Crystal  Symmetry  Method  Remark  Result
In₂O₃(112̄0) (corundum type) covered by Rh(001)  -  ML-r²SCAN+rVV10 with HSE06 band edges  -  electron barrier -0.25 eV
Ni1 Rh5 Se8  #216  ML-r2SCAN meta-GGA  -  bulk modulus 106 GPa
ScAl2Ni9  P4/mmm  ML-r2SCAN meta-GGA  -  plasma frequency 3.44 eV
Ag3 Ge1 O21 Ti2 Y9  #4  ML-r2SCAN meta-GGA  -  electronic permittivity 4.34
Cd1 Cu2 S6 Se1 Sn1 Zn3  #4  ML-r2SCAN meta-GGA  -  mean lattice thermal conductivity with one isotope of each element at 300 K by the Boltzmann equation in r2SCAN 6.0 W/(m K)
B1 P1 Pd6  #148  ML-r2SCAN meta-GGA  -  estimated band gap 0.00 eV
tetragonal SnO₂(110)/rock-salt KI(110) junction  -  ML-r²SCAN+rVV10 with HSE06 band edges  -  valence offset (film less substrate) -1.20 eV
H4 Ni4 Sc1  #87  ML-r²SCAN+D3  -  energy of formation -0.24 eV/atom
GaN(0001) with a GdB₆ overlayer  -  ML-r2SCAN meta-GGA  -  interface energy 1.44 J/m²
cubic Ge(110) grown on tetragonal Sr₂TiO₄(001)  -  ML-r²SCAN+rVV10  this method failed a lab check  work of separation 0.91 J/m²
TaSeTe in bilayer form  -  ML-r²SCAN+rVV10  this method failed a lab check  work of separation 0.377 J/m²
Cu4 Pd1 Pt1(131) surface  #63  an ML model of the study of adsorption in HSE06 (starting from r²SCAN's structures)  -  adsorption energy of H by HSE06 -0.56 eV